RbLuP₂S₆ (space group P2₁/m, No. 11), temperature: 300
functional: ML-DFT-r2SCAN
mean lattice thermal conductivity with one isotope of each element at 300 K by the Boltzmann equation in r2SCAN: 0.8 W/(m K)

ZnNi2InO6 (space group P1), at 300 K
functional: ML-r2SCAN+U
isotopically pure lattice thermal conductivity: 7 W/(m K)